# Values estimated by a neural network (not simulated directly)

Compound  Functional  Remark  n-type Schottky barrier height [eV]
P21/c MoO2(100) on I4/mmm Sr3Ti2O7(001)  ML-r2SCAN+rVV10 with HSE06 band edges  this method failed a lab check  1.32
Ba4P2S(001) (I4/mmm) with a MoP(10-11) overlayer  ML-r2SCAN+rVV10 with HSE06 band edges  this method failed a lab check  0.07
ThOTe(001) with a La2BiO2(101) overlayer  ML-r2SCAN+rVV10 with HSE06 band edges  this method failed a lab check  -0.26
Fd-3m LiGa(110) on I4/mmm Sr4As2O(001)  ML-r2SCAN+rVV10 with HSE06 band edges  this method failed a lab check  0.60
FeSc3(001) (P42/mnm) with a LaSn3(100) overlayer  ML-r2SCAN+rVV10 with HSE06 band edges  this method failed a lab check  0.58
AlP(110) with a LaMg2(110) overlayer  ML-r2SCAN+rVV10 with HSE06 band edges  this method failed a lab check  0.54
P42/mnm MoO2(100) on I4/mmm Rb2CaH4(001)  ML-r2SCAN+rVV10 with HSE06 band edges  this method failed a lab check  4.01
RuSb2(101) with an AuSn4(010) overlayer  ML-r2SCAN+rVV10 with HSE06 band edges  this method failed a lab check  0.33
AlN(11-20) with a TiSi(001) overlayer, coincidence cell 2  ML-r2SCAN+rVV10 with HSE06 band edges  this method failed a lab check  2.58
TeO3(01-12) with a NiSi(001) overlayer, coincidence cell 4  ML-r2SCAN+rVV10 with HSE06 band edges  this method failed a lab check  -0.13
InVO4(010) with a body-centered cubic W(111) overlayer  ML-r2SCAN+rVV10 with HSE06 band edges  this method failed a lab check  1.01
LiNbO2(0001) with a W5Si3(100) overlayer  ML-r2SCAN+rVV10 with HSE06 band edges  this method failed a lab check  1.85
SrP(10-10) with a rock-salt NbN(100) overlayer  ML-r2SCAN+rVV10 with HSE06 band edges  this method failed a lab check  0.34
P63/mmc RhTe(10-11) on P-3m1 Pr2O2S(0001), fit 3  ML-r2SCAN+rVV10 with HSE06 band edges  this method failed a lab check; 4f levels left out  1.95
Cu2CdSnTe4(103) with a hexagonal YSi2(10-11) overlayer  ML-r2SCAN+rVV10 with HSE06 band edges  this method failed a lab check  0.21
Fm-3m InTe(110) on I41/amd TiO2(101)  ML-r2SCAN+rVV10 with HSE06 band edges  this method failed a lab check  0.17
ScVO4(110) with a NbIr3(100) overlayer  ML-r2SCAN+rVV10 with HSE06 band edges  this method failed a lab check  0.47
ZnTe(110) with a Ti2AlN(0001) overlayer  ML-r2SCAN+rVV10 with HSE06 band edges  this method failed a lab check  0.54
P63/mmc C(0001) on Pna21 LiB3O5(100)  ML-r2SCAN+rVV10 with HSE06 band edges  this method failed a lab check  3.36
P4/mmm Sr2Nb5O9(001) on P-4m2 AlInAs2(100) [zincblende (110)]  ML-r2SCAN+rVV10 with HSE06 band edges  this method failed a lab check  0.43
NaTmS2(10-11) with a ZrTe2(0001) overlayer  ML-r2SCAN+rVV10 with HSE06 band edges  this method failed a lab check; 4f levels left out  2.12
hexagonal CdS(10-10) with a CuAu3(111) overlayer  ML-r2SCAN+rVV10 with HSE06 band edges  this method failed a lab check  0.60
Fm-3m Cu(111) on Immm RbO(011)  ML-r2SCAN+rVV10 with HSE06 band edges  this method failed a lab check  2.68
Na2Te(111) with an Ag(100) overlayer  ML-r2SCAN+rVV10 with HSE06 band edges  this method failed a lab check  0.70
Ba2PbO4(001) with a NbAs2(001) overlayer  ML-r2SCAN+rVV10 with HSE06 band edges  this method failed a lab check  -0.24
Ag2BaS2(0001) with a RuAl(100) overlayer  ML-r2SCAN+rVV10 with HSE06 band edges  this method failed a lab check  0.11
SnO2(101) with an IrSi(010) overlayer, coincidence cell 2  ML-r2SCAN+rVV10 with HSE06 band edges  this method failed a lab check  -0.07
Pm-3n V3Si(100) on Pnma LaYO3(100)  ML-r2SCAN+rVV10 with HSE06 band edges  this method failed a lab check  2.14
InPS4(100) with a Ti5Al2C3(0001) overlayer  ML-r2SCAN+rVV10 with HSE06 band edges  this method failed a lab check  1.83
ZnSiAs2(101) with a HgIn(01-12) overlayer  ML-r2SCAN+rVV10 with HSE06 band edges  this method failed a lab check  1.12
InVO4(001) with a Co2FeGa(110) overlayer  ML-r2SCAN+rVV10 with HSE06 band edges  this method failed a lab check  1.35